Surrogate-model predictions

Nb$_{2}$Se(001) covered by β-W(100) was studied in ML-estimated r²SCAN+rVV10, where its work of separation equals 2.84 J/m². Within ML-estimated r²SCAN+rVV10, CeO$_{2}$(111) covered by MoSi$_{2}$(110) (remark: this method failed a lab check: work of separation) is found to have a work of separation of 1.62 J/m². Within ML-estimated r²SCAN+rVV10, Pt$_{2}$Ge(10$\bar{1}$0) covered by PaN(100) is found to have a work of separation of 3.48 J/m². Within ML-estimated r²SCAN+rVV10, a Pb(111)/PbF$_{2}$(110) stack (remark: this method failed a lab check: a work of adhesion's change between two substrates) is found to have a work of separation of 0.34 J/m². Within ML-estimated r²SCAN+rVV10, MoP(10$\bar{1}$0) covered by Hf$_{2}$Ge(101) is found to have a work of separation of 3.13 J/m². ZrW$_{2}$(111) covered by PdCoO$_{2}$(0001) was studied in ML-estimated r²SCAN+rVV10, where its work of separation equals 6.28 J/m². a Mo(110)/SrMoO$_{3}$(110) stack was studied in ML-estimated r²SCAN+rVV10 (remark: this method has passed no lab check, and failed one on pairs that react), where its work of separation equals 2.9 J/m². BP(110) covered by TaSi$_{2}$(10$\bar{1}$1) was studied in ML-estimated r²SCAN+rVV10 (remark: this method failed a lab check: work of separation), where its work of separation equals 2.35 J/m². Within ML-estimated r²SCAN+rVV10, an Al$_{3}$Sc(111)/KBr(110) stack (remark: this method failed a lab check: a work of adhesion's change between two substrates) is found to have a work of separation of 0.39 J/m². Within ML-estimated r²SCAN+rVV10, CaZn$_{2}$P$_{2}$(0001) covered by Pt$_{2}$B(0001) (remark: this method failed a lab check: work of separation) is found to have a work of separation of 2.35 J/m². I4/mcm Zr2Si(211) on Cmcm YGe(001) was studied in ML-estimated r²SCAN+rVV10, where its work of separation equals 2.22 J/m². Li$_{2}$ZrF$_{6}$(10$\bar{1}$0) covered by hexagonal Co(0001) was studied in ML-estimated r²SCAN+rVV10 (remark: this method failed a lab check: work of separation), where its work of separation equals 0.28 J/m². Within ML-estimated r²SCAN+rVV10, cubic C(110) covered by Fe(110) (remark: this method failed a lab check: work of separation) is found to have a work of separation of 5.13 J/m². Fm-3m Yb(100) on I41/a SrMoO4(001) was studied in ML-estimated r²SCAN+rVV10 (remark: this method failed a lab check: work of separation), where its work of separation equals 1.23 J/m². Within ML-estimated r²SCAN+rVV10, Ti$_{2}$AlN(0001) covered by FeRh(110) is found to have a work of separation of 4.69 J/m². Within ML-estimated r²SCAN+rVV10, KErTe$_{2}$(0001) covered by NbP(103) (remark: this method failed a lab check: work of separation) is found to have a work of separation of 0.35 J/m². Within ML-estimated r²SCAN+rVV10, DyCl$_{3}$(010) covered by bcc W(110) (remark: this method failed a lab check: work of separation) is found to have a work of separation of 0.73 J/m². SiO$_{2}$(101) (I$\bar{4}$2d) covered by SeO$_{2}$(100) was studied in ML-estimated r²SCAN+rVV10, where its work of separation equals 0.92 J/m². Fm-3m PtIn2(111) on Fm-3m Li3Sb(111) was studied in ML-estimated r²SCAN+rVV10 (remark: this method failed a lab check: work of separation), where its work of separation equals 1.34 J/m². Within ML-estimated r²SCAN+rVV10, FeF$_{2}$(001) covered by HfRu(110) (remark: this method failed a lab check: work of separation) is found to have a work of separation of 2.65 J/m². Within ML-estimated r²SCAN+rVV10, RbCaF$_{3}$(100) covered by NaH(100) is found to have a work of separation of 0.4 J/m². Ru(10$\bar{1}$0) covered by SrSn(010) was studied in ML-estimated r²SCAN+rVV10, where its work of separation equals 2.11 J/m². Within ML-estimated r²SCAN+rVV10, a La(001)/TiSi(110) stack (remark: this method has passed no lab check, and failed one on pairs that react) is found to have a work of separation of 2.33 J/m². ZrOS(100) covered by SiGe(110) was studied in ML-estimated r²SCAN+rVV10, where its work of separation equals 1.6 J/m².